ML-r²SCAN+rVV10 gives Pt3CTe (R-3, rhombohedral) an estimated electronic band gap of 0.00 eV. ML-r2SCAN gives PrThPd6 (P4/mmm) (remark: 4f levels left out) an estimated electronic band gap of 0.00 eV. ML-r2SCAN gives GaGeSiP (Pmn21) an estimated electronic band gap of 1.04 eV. ML-r²SCAN+rVV10 predicts that BeVTe2 (F-43m) has an estimated electronic band gap of 0.73 eV. ML-r2SCAN gives La2CuAu (Pmc21, orthorhombic) an estimated electronic band gap of 0.00 eV. ML-r2SCAN predicts that Ba2Zn(BO3)2 (C2/m, monoclinic) has an estimated electronic band gap of 4.52 eV. ML-r²SCAN+rVV10 gives Rb2Ge4O9 (Ama2, orthorhombic) an estimated electronic band gap of 3.72 eV. ML-r2SCAN predicts that AlV8Ge3C4 (Pm-3, cubic) has an estimated electronic band gap of 0.00 eV. ML-r²SCANh gives Sb8Sn7O32N (Fmmm, orthorhombic) an estimated electronic band gap of 0.00 eV. ML-r²SCAN+rVV10 predicts that ZnCd2Te3 (Cc) has an estimated electronic band gap of 1.31 eV. ML-r²SCAN+rVV10 gives Cs2MgTe2 (Ibam) an estimated electronic band gap of 2.85 eV. ML-r2SCAN predicts that CuAuSb (F-43m) has an estimated electronic band gap of 0.00 eV. ML-TASK predicts that Li2Sn2TeSe2 (R-3m, rhombohedral) has an estimated electronic band gap of 1.36 eV. ML-r2SCAN gives TiW2Ru5Mn2 (P4/mbm, tetragonal) an estimated electronic band gap of 0.00 eV. ML-r2SCAN gives Mn12Cu8Ag9Ge3Rh16 (P3, trigonal) an estimated electronic band gap of 0.00 eV. ML-r2SCAN gives NaSmUO5 (P-1, triclinic) (remark: 4f levels left out) an estimated electronic band gap of 2.23 eV.